Surrogate-model predictions

{"compound": "Fm-3m Ir(110) on Fm-3m LiBr(110)", "method": "ML-predicted r2SCAN+rVV10", "remark": "this method failed a lab check: work of separation", "work of separation per unit area [J m⁻²]": 1.08}
{"compound": "LaInO3(100) with a Rb2Se(110) overlayer", "method": "ML-predicted r2SCAN+rVV10", "work of separation per unit area [J m⁻²]": 0.87}
{"compound": "PtS(101) with a LiC(011) overlayer", "method": "ML-predicted r2SCAN+rVV10", "work of separation per unit area [J m⁻²]": 1.46}
{"compound": "La(111)–TaN(10−11) (ε-TaN type) interface", "method": "ML-predicted r2SCAN+rVV10", "remark": "this method has passed no lab check, and failed one on pairs that react", "interface separation energy [J m⁻²]": 2.97}
{"compound": "Fm-3m MgSe(100) on F-43m ZnTe(100)", "method": "ML-predicted r2SCAN+rVV10", "work of separation per unit area [J m⁻²]": 0.38}
{"compound": "Ba2ZnN2(001) with a WC(11-20) overlayer", "method": "ML-predicted r2SCAN+rVV10", "remark": "this method failed a lab check: work of separation", "work of separation per unit area [J m⁻²]": 1.81}
{"compound": "Pm-3m TbHg(111) on F-43m CdTe(110)", "method": "ML-predicted r2SCAN+rVV10", "remark": "this method failed a lab check: work of separation", "work of separation per unit area [J m⁻²]": 1.7}
{"compound": "Ni(001)–B-terminated aluminium diboride-structured ZrB2(0001) interface", "method": "ML-predicted r2SCAN+rVV10", "remark": "this method has passed no lab check, and failed one on pairs that react", "interface separation energy [J m⁻²]": 5.54}
{"compound": "HfW2(100) with a hexagonal NbN(10-11) overlayer", "method": "ML-predicted r2SCAN+rVV10", "work of separation per unit area [J m⁻²]": 4.39}
{"compound": "CuZn(110)–C49-structured HfSi2(111) interface", "method": "ML-predicted r2SCAN+rVV10", "remark": "this method has passed no lab check, and failed one on pairs that react", "interface separation energy [J m⁻²]": 2.57}
{"compound": "ThTe(111) with a Ti3SiC2(0001) overlayer", "method": "ML-predicted r2SCAN+rVV10", "work of separation per unit area [J m⁻²]": 3.23}
{"compound": "Sr2Nb2O7(010) with a MgAu(110) overlayer", "method": "ML-predicted r2SCAN+rVV10", "remark": "this method failed a lab check: work of separation", "work of separation per unit area [J m⁻²]": 0.81}
{"compound": "La2BiO2(103) with a TiW(110) [bcc (110)] overlayer", "method": "ML-predicted r2SCAN+rVV10", "work of separation per unit area [J m⁻²]": 2.13}
{"compound": "RuAl(111) with a Zr2InN(0001) overlayer", "method": "ML-predicted r2SCAN+rVV10", "work of separation per unit area [J m⁻²]": 4.89}
{"compound": "YOF(0001) with a Ta2Ni(211) overlayer", "method": "ML-predicted r2SCAN+rVV10", "remark": "this method failed a lab check: work of separation", "work of separation per unit area [J m⁻²]": 0.9}
{"compound": "RbTmS2(10-11) with a SnO2(100) overlayer", "method": "ML-predicted r2SCAN+rVV10", "work of separation per unit area [J m⁻²]": 0.69}
{"compound": "In(110) with an YSi(111) overlayer", "method": "ML-predicted r2SCAN+rVV10", "work of separation per unit area [J m⁻²]": 1.39}
{"compound": "FeSi(110) with an ErNiSb(110) overlayer", "method": "ML-predicted r2SCAN+rVV10", "work of separation per unit area [J m⁻²]": 3.1}
{"compound": "Na2HgO2(001) with a MgCO3(10-14) overlayer", "method": "ML-predicted r2SCAN+rVV10", "work of separation per unit area [J m⁻²]": 0.31}
{"compound": "Fd-3m ZrW2(100) on P-3m1 Sc2C(0001)", "method": "ML-predicted r2SCAN+rVV10", "work of separation per unit area [J m⁻²]": 3.03}
{"compound": "P63/mmc Ta2AlC(0001) on Pm-3m Ni3Si(111)", "method": "ML-predicted r2SCAN+rVV10", "work of separation per unit area [J m⁻²]": 5.38}
{"compound": "Fm-3m LaTe(100) on Ccce AuSn4(010)", "method": "ML-predicted r2SCAN+rVV10", "work of separation per unit area [J m⁻²]": 1.3}
{"compound": "Be(0001)–W-terminated CuAl2-structured W2B(001) interface", "method": "ML-predicted r2SCAN+rVV10", "remark": "this method has passed no lab check, and failed one on pairs that react", "interface separation energy [J m⁻²]": 4.82}
{"compound": "VTc(111) with an Y5Si3(0001) overlayer", "method": "ML-predicted r2SCAN+rVV10", "work of separation per unit area [J m⁻²]": 3.65}